Estimates, from a fitted model

# ML-estimated E_g [eV]; ML-estimated bulk modulus [gigapascals]
Pr3CI5 = 0.61 24.9
Zn0.8464Cd0.0736Ga2O4 = 4.33 194
Tl₃Ta₂LiSe₁₂ = 1.21 23.2
AsSeBr = 2.02 17.0
BaGd₀.₆Eu₁.₄PtO₅ = 1.98 135
CsPbC0.2Si0.8O3F = 4.30 39.1
Cr1.6Al0.4O3 = 3.34 225
Sr₄La₂P₂Se₃O₁₀ = 3.01 68
Cs₂NaCe₀.₀₈Nd₀.₉₂Cl₆ = 5.66 20.2
Sm₀.₉₉Nd₀.₀₁NbO₄ = 4.86 156
Ta2Ni4O9 = 3.37 189
DyEu₂PO₆ (P2₁/c) = 2.39 113
VSi₂O₆ = 2.22 96
Ir₂AgI₇ = 1.25 22.8
Os₂Sr₂S₇ = 0.80 53
Cu₃O₀.₀₅N₀.₉₅Pd₀.₁₇₅ = 1.25 125